## La2Mg6ZnIn2 [#38]
ML-r²SCAN results
intraband plasma frequency: 2.9 eV

## Hf3Ru2Ge4 [C2/m]
ML-r²SCAN results
intraband plasma frequency: 2.7 eV

## La12In6Ru3Pt2Rh [Pnnm]
ML-r²SCAN results
intraband plasma frequency: 1.9 eV

## PdPt2Si4 [C2/m]
ML-r²SCAN results
intraband plasma frequency: 5.0 eV

## Hf3Ru2Ag [#140]
ML-r²SCAN results
intraband plasma frequency: 3.7 eV

## CaZnAs2 [#62]
ML-r²SCAN results
intraband plasma frequency: 1.1 eV

## Y4Pt3Ga [Pmm2]
ML-r²SCAN results
intraband plasma frequency: 3.5 eV

## V4SiBi2 [#140]
ML-r²SCAN results
intraband plasma frequency: 1.7 eV

## Sc2Ga4Ni4O3 [#115]
ML-r²SCAN results
intraband plasma frequency: 3.8 eV

## BiAg3In4 [Pmn21]
ML-r²SCAN results
intraband plasma frequency: 4.5 eV

## PrPtPb [#216]
ML-r²SCAN results
intraband plasma frequency: 3.8 eV

## Tm9Cr3Cd4N4 [Pm-3m]
ML-r²SCAN results
intraband plasma frequency: 2.1 eV

## HoCu4Ga [#146]
ML-r²SCAN results
intraband plasma frequency: 2.4 eV

## BaTi3VZn13Rh2 [#6]
ML-r²SCAN results
intraband plasma frequency: 2.0 eV

## CoNi9Ga2 [#123]
ML-r²SCAN results
intraband plasma frequency: 4.1 eV

## Hf2Ga3Pt [R-3m]
ML-r²SCAN results
intraband plasma frequency: 3.8 eV

## HfZn3Ga3 [#123]
ML-r²SCAN results
intraband plasma frequency: 6.0 eV

## La4Zn3Fe4Ru2Pt3Au [#115]
ML-r²SCAN results
intraband plasma frequency: 2.3 eV

## SrCa2Al6 [#191]
ML-r²SCAN results
intraband plasma frequency: 4.4 eV

## Sc4Ti12B31C [#74]
ML-r²SCAN results
intraband plasma frequency: 3.3 eV

## LaPdSi [#194]
ML-r²SCAN results
intraband plasma frequency: 4.2 eV

## Cr7Ge [P4/mmm]
ML-r²SCAN results
intraband plasma frequency: 2.3 eV

## YPdTi4 [#216]
ML-r²SCAN results
intraband plasma frequency: 2.0 eV

## Ca2ThN2 [#166]
ML-r2SCAN+rVV10 results
intraband plasma frequency: 3.1 eV

## Hf5Sb8 [#166]
ML-r²SCAN results
intraband plasma frequency: 2.6 eV

## PtLa2Pd3 [#215]
ML-r²SCAN results
intraband plasma frequency: 2.7 eV

## Fe3Co5 [#5]
ML-r²SCAN results
intraband plasma frequency: 6.9 eV

## Pd7Cu4Sn [#164]
ML-r²SCAN results
intraband plasma frequency: 5.2 eV

## Ba3Mg4In7 [#12]
ML-r²SCAN results
intraband plasma frequency: 3.1 eV

## Ca4Ga2Sc [#141]
ML-r²SCAN results
intraband plasma frequency: 1.6 eV

## NbB9Mo6W2 [Cmcm]
ML-r²SCAN results
intraband plasma frequency: 4.9 eV

## Fe2HfGe [P4/mmm]
ML-r²SCAN results
intraband plasma frequency: 2.4 eV